Surrogate-model predictions

Formula; Symmetry; System; Method; Remark; Result
fluorite calcium fluoride; -; In substitutional on Ca complexed with a N interstitial; ML-estimated hybrid DFT (HSE06); -; complex binding energy (neutral defects, isolated defects minus complex) 4.4 eV
hexagonal lanthanum oxide; P-3m1, #164; Se substitutional on O complexed with a Cr interstitial; ML-hybrid DFT (HSE06); -; complex binding energy ((Se_O-Crᵢ)⁶⁺ formed from Se_O²⁺ + Crᵢ⁴⁺, isolated defects minus complex) -0.53 eV
anatase titanium dioxide; I4₁/amd, #141; W substitutional on Ti complexed with a Ti vacancy; ML-predicted hybrid DFT (HSE06); shallow levels aren't counted; transition level (2+/2-) above Ev 1.65 eV
ferroelectric orthorhombic hafnium oxide; -; Y substitutional on Hf complexed with a vanadium interstitial; ML-predicted hybrid DFT (HSE06); shallow levels aren't counted; acceptor level (0/-) above Ev 4.38 eV
Rh; Fm-3m; P migration by the vacancy mechanism, fcc, on Rh's site, paired with a vacancy of Rh; surrogate DFT (r2SCAN); -; migration barrier 1.37 eV
orthorhombic yttrium fluoride; -; N–vacancy pair moving on the F sublattice, q=-1; estimated DFT (r2SCAN); -; migration barrier 1.38 eV
c-boron nitride; -; Fe substitutional on B complexed with a B vacancy; surrogate hybrid DFT (HSE06); -; complex binding energy ((Fe_B-V_B)²⁻ formed from Fe_B⁰ + V_B²⁻, isolated defects minus complex) 1.56 eV
α-quartz silica; -; K substitutional on Si complexed with a Mg substitutional on Si; ML-predicted hybrid DFT (HSE06); -; complex binding energy (neutral defects, isolated defects minus complex) 2.43 eV
silicon (Si); -; interstitial vanadium diffusion, q=+3; ML-estimated hybrid DFT (HSE06); -; migration barrier 1.3 eV
bixbyite indium oxide; -; S substitutional on O complexed with a Zr substitutional on In; ML-hybrid DFT (HSE06); -; complex binding energy ((S_O-Zr_In)⁺ formed from S_O⁰ + Zr_In⁺, isolated defects minus complex) -0.25 eV
beta-gallium oxide; -; Ca substitutional on Ga complexed with a F interstitial; ML-hybrid DFT (HSE06); shallow levels aren't counted; double acceptor level (-/2-) below Ec 2.39 eV
Si2N2O; Cmc21; Mg on Si's site next to interstitial O; ML-predicted hybrid DFT (HSE06); shallow levels aren't counted; transition level (2-/4-) above Ev 4.14 eV
diamond-cubic Ge; Fd-3m; Cr on Ge's site next to interstitial H; estimated hybrid DFT (HSE06); -; complex binding energy (Fermi energy at the conduction band edge, isolated defects minus complex) 0.5 eV
4H-SiC; P63mc; interstitial F next to interstitial N; surrogate hybrid DFT (HSE06); -; complex binding energy ((Fᵢ-Nᵢ)⁺ formed from Fᵢ⁺ + Nᵢ⁰, isolated defects minus complex) 1.81 eV
cadmium telluride (CdTe); -; Al substitutional on Cd complexed with a Si substitutional on Cd; estimated hybrid DFT (HSE06); -; complex binding energy (neutral defects, isolated defects minus complex) 0.2 eV
monoclinic ZrO2; P21/c; C on O's site next to a vacancy of Zr; ML-hybrid DFT (HSE06); -; complex binding energy ((C_O-V_Zr)²⁺ formed from C_O⁶⁺ + V_Zr⁴⁻, isolated defects minus complex) 6.16 eV